formula & space group & theory & ρ(300 K) [micro-ohm cm] \\
\hline
Hf$_2$AlC & #36 & ML-r2SCAN & 24.3 \\